{"compound": "Nb₄GeSiC₂", "space_group": "P-6m2, no. 187", "method": "ML-DFT (r2SCAN)", "N(EF) [per eV per atom]": 0.38}
{"compound": "SnNbTe₆", "space_group": "C2/m, no. 12", "method": "ML-r2SCAN+rVV10", "N(EF) [per eV per atom]": 0.40}
{"compound": "CaLa₂Y₂", "space_group": "R-3m, no. 166", "method": "ML-DFT (r2SCAN)", "N(EF) [per eV per atom]": 1.0}
{"compound": "Ho4Sc9Ag12Ge16Rh2", "space_group": "P63/mmc", "method": "ML-DFT (r2SCAN)", "N(EF) [per eV per atom]": 0.35}